Learned estimates of DFT results for possibly hypothetical materials

Calculations on amorphous Ge33Ti27Ta23Hf17 oxide with ML-r2SCAN with HSE06's shift (remark: a learned potential made the glass; this method failed a lab check) yield an estimated Tauc bandgap Eg of 4.51 eV.
Calculations on a-Se-Si-Ge-As (26 at.% Si, 25 at.% Ge and 18 at.% As, balance Se) with ML-r2SCAN+rVV10 (remark: a learned potential made the glass) yield an E of 42.5 GPa.
Calculations on monoclinic Ag3ZnGa in C2/m with ML-r2SCAN yield a free-carrier plasma frequency of 6.66 eV.
With ML-r2SCAN, we obtain for cubic HfV2Cr7In2 in F-43m an estimated bandgap energy of 0.00 eV.